Estimated by a model fitted to DFT

Crystal & Method & Remark & Ideal work of separation [J/m^2] \\
\hline
P63/mmc WSe2(0001) on Fm-3m GeTe(111) & ML-r2SCAN+rVV10 & - & 0.29 \\
tetragonal CuInSe2(101)/cubic BP(111)B interface & ML-r2SCAN+rVV10 & - & 0.89 \\
C2/c SrGa4O7(001) on P213 RuSi(110) & ML-r2SCAN+rVV10 & - & 1.54 \\
tetragonal CoPt(100)/cubic pyrochlore Ca2Nb2O7(110) interface & ML-r2SCAN+rVV10 & this method failed a lab check: work of separation & 1.3 \\